crystal  symmetry  system  method  remark  result
NiVO3  Cc  -  ML-r2SCAN+U and HSE06  -  electronic permittivity 6.12
crystalline NbTi on amorphous HfO2 with 4.5 O/nm² between them  -  -  ML-r2SCAN  a learned potential made the glass; this method failed a lab check  effective work function 3.72 eV
Sn6Ge3Te2As6  Pm  -  ML-r2SCAN+rVV10  -  plasma frequency 3.69 eV
Mo3ReGe8  Cmmm  (170) facet  an ML model of the study of adsorption in HSE06+D4 (starting from r2SCAN's structures)  -  adsorption energy of Cl by HSE06+D4 -1.24 eV
amorphous Mo50Al36Hf14 oxide  -  -  ML-r2SCAN with HSE06's shift  a learned potential made the glass; this method failed a lab check  estimated Tauc gap 4.11 eV
In0.125Al0.375Ga0.5As0.1875Sb0.8125/InAs interface, coherently strained to (110)-oriented AlSb  -  -  ML-HSE06 + spin-orbit coupling  this method failed a lab check  hole barrier from the first layer into the second 0.38 eV
Pa2FeGe4Te8S12  P4/mmm  -  ML-r2SCAN+rVV10  -  formation energy -0.51 eV per atom
C6H15N3O9  P21  -  ML-r2SCAN+rVV10  -  formation energy -0.63 eV per atom